Machine-learning estimates, not calculations

Compound  Symmetry  System  Method  Remark  Result
zinc-blende GaAs  F-43m  single Cr interstitial paired with Cl at an interstitial site at nearest-neighbour distance  ML-HSE06  shallow levels aren't counted  depth of the +2/+1 level below the CBM 1.18 eV
4H-SiC  P63mc  oxygen atom occupying a carbon site next to a scandium atom occupying a silicon site  estimated HSE06  -  Fermi-level-dependent binding energy at the conduction band's bottom 1.57 eV
germanium  -  O interstitial next to one Li atom in an interstitial position  surrogate HSE06  -  binding energy (positive if they attract) (between neutral defects) 0.38 eV
silicon  -  nearest-neighbour pair of the Na interstitial and Sr occupying one Si site  estimated HSE06  shallow levels aren't counted  thermodynamic +2/+1 level above the valence band 0.03 eV
wurtzite GaN  P63mc  Sn replacing a Ga atom next to an extra, interstitial Be atom  ML-HSE06  -  binding energy (positive if they attract) (between neutral defects) 0.06 eV
low quartz (SiO2)  -  nearest-neighbor pair of an O interstitial and an extra, interstitial K atom  ML-estimated HSE06  shallow levels aren't counted  +1/0 charge-state transition energy above the VBM 2.78 eV
HfZrO4  Pc  complex of Lu on the Zr site and a vacant Hf site, an ordered alloy  ML-HSE06  -  binding energy (positive if they attract) (Lu_Zr(-1) + v_Hf(-4) → Lu_Zr–v_Hf(-5)) -0.44 eV
In0.5Ga0.5As, with In and Ga in alternate (001) planes (the real alloy is mostly random)  -  one K atom in an interstitial position immediately neighbouring substitutional Ta on the Ga site  ML-predicted HSE06  shallow levels aren't counted  +3/+2 level relative to the VBM 0.1 eV
monoclinic HfO2  -  Te_O-F_i complex  ML-HSE06  shallow levels aren't counted  +6/+5 ionization level above the VBM 0.2 eV
monoclinic ZrO2  -  Ag substituting for Zr paired with a vacant O site  ML-estimated HSE06  shallow levels aren't counted  transition level above valence band (+1/0) 1.29 eV
theta-Al2O3  -  Fe on Al's site next to interstitial Be  ML-estimated HSE06  -  Fermi-level-dependent binding energy at mid-gap 1.27 eV
rutile GeO2  -  interstitial K and Zn at a site normally held by Ge on neighbouring sites  ML-estimated HSE06  shallow levels aren't counted  transition level for +1/0 relative to the VBM 0.51 eV
h-BN  -  S_N substitution beside an Al atom occupying a B site  ML-estimated HSE06  shallow levels aren't counted  ε(+1/0) above the valence band maximum 3.66 eV
wurtzite AlN  -  Be on Al's site next to Cd on Al's site  ML-estimated HSE06  -  energy lowering upon pairing, Be_Al(0) + Cd_Al(-1) → Be_Al–Cd_Al(-1) 0.32 eV
zinc-blende GaP  -  1NN complex of an interstitial H atom with In substituting for Ga  surrogate HSE06  -  binding energy (positive if they attract) (In_Ga(0) + H_i(+1) → In_Ga–H_i(+1)) 0.09 eV
TiC  -  Ti-site Cd with an adjacent Ti vacancy, rock-salt  estimated r2SCAN  -  migration barrier 4.9 eV
2H-MoS2  -  Nb at a site normally held by Mo as a nearest neighbour of one Na atom in place of a host Mo atom  ML-predicted HSE06  -  binding energy (Fermi level at the conduction band's bottom) -1.22 eV
bixbyite Sc2O3  -  Fe on interstitial sites, q = +2  ML-r2SCAN  -  migration energy 1.25 eV
Ga2O3  -  +4 state of Pd_int, β-phase  surrogate HSE06  -  migration barrier 1.34 eV
InGaZnO4  P2/m  single Lu atom replacing Zn directly beside the Ge_Ga substitutional defect, an ordered alloy  ML-HSE06  -  binding energy for E_F pinned at the valence band's top -0.27 eV
cuprite Cu2O  -  nearest-neighbour pair of Cl substituting for O and a single Zr atom replacing Cu  ML-HSE06  -  binding energy (positive if they attract) (Cl_O(+1) + Zr_Cu(+1) → Cl_O–Zr_Cu(+2)) -0.51 eV
hexagonal La2O3  -  Zr_La substitutional defect immediately neighbouring one Cu atom in an interstitial position  estimated HSE06  shallow levels aren't counted  +3/+2 ionization level above the VBM 1.84 eV
YF3  -  La interstitial in the +3 charge state, orthorhombic  ML-estimated r2SCAN  -  hopping barrier for long-range diffusion 2.1 eV
beta-Si3N4  P63/m  Na_Si substitutional defect next to the La_Si substitutional defect  ML-HSE06  -  binding energy for E_F pinned at the conduction band's bottom -3.3 eV
zircon (ZrSiO4)  -  one Cd atom in place of a host Zr atom immediately neighbouring Sb substituting for Zr  ML-HSE06  shallow levels aren't counted  location of ε(+1/0) above the valence band edge 0.54 eV
zinc-blende InP  F-43m  Mn at an interstitial site and O on the P sublattice on neighbouring sites  ML-estimated HSE06  -  energy released by the reaction O_P(+1) + Mn_i(+1) → O_P–Mn_i(+2) 0.09 eV
wurtzite BeO  P63mc  1NN complex of one Ni atom in an interstitial position with Mg occupying one Be site  ML-estimated HSE06  -  binding energy for Mg_Be(0) + Ni_i(0) → Mg_Be–Ni_i(0) 0.46 eV
C  Fd-3m  first-neighbour pair formed by an empty C lattice site and an interstitial Ni atom  surrogate HSE06  -  fixed-charge binding energy (q = 0) 6.51 eV
rutile SnO2  P42/mnm  Ca on Sn's site next to Ga on Sn's site  ML-predicted HSE06  shallow levels aren't counted  0/-1 level below the conduction band minimum 1.86 eV
SiGe, ordered as zinc blende (the real alloy is random)  -  Sn substituting for Ge next to a missing Ge atom  ML-estimated HSE06  -  binding energy for all-neutral constituents 0.46 eV
cubic CaF2  -  F on Ca's site next to interstitial Cl  estimated HSE06  shallow levels aren't counted  transition level above valence band (-2/-4) 7.09 eV
ceria (CeO2)  -  Y on Ce's site next to interstitial Co  ML-estimated HSE06  shallow levels aren't counted  ε(+2/+1) measured down from the conduction band edge 1.88 eV